We used a machine-learned model to estimate what the named method would give for every value below; these are not calculations or measurements. Some random noise has been added.

At the surrogate r2SCAN level, the dopant segregation energy for interstitial Ni where Re meets Si(110) (remark: an idealized interface) is -1.3 eV.
For the RhSn2/Si(111) interface with the Co interstitial (remark: an idealized interface), the dopant segregation energy at the surrogate r2SCAN level of theory is about -1.76 eV.
Based on surrogate HSE06, the Eb (positive means attraction) for neutral defects for the Mg(Ge)–Mn(i) complex in zinc-blende SiGe (F-43m, ordered mixed crystal) is estimated at 2.1 eV.
Note that the surrogate HSE06 E_bind (positive if bound) for neutral pair from neutral constituents for F_O–W_i in C-type yttrium sesquioxide is about 0.0 eV.
The interfacial dopant segregation energy obtained with surrogate r2SCAN for an interstitial B atom at the interface of V3Ge on Si(001) (remark: an idealized interface) is -3.55 eV.
The best-site segregation energy for the Al_i defect at the interface between ZrSi and Si(110) (remark: an idealized interface), according to surrogate r2SCAN, is -1.88 eV.
